Machine-learning estimates, not calculations

| formula | symmetry | case | method | remark | result |
|---|---|---|---|---|---|
| alpha-alumina | R3̄c | magnesium dopant on an aluminum site neighboring a magnesium dopant on an aluminum site | estimated DFT-HSE06 | shallow levels aren't counted | transition level above valence band (+1/0) 0.33 eV |
| β-Ga2O3 | C2/m | O on Ga's site next to interstitial Na | ML-DFT-HSE06 | shallow levels aren't counted | transition level above valence band (+2/+1) 1.92 eV |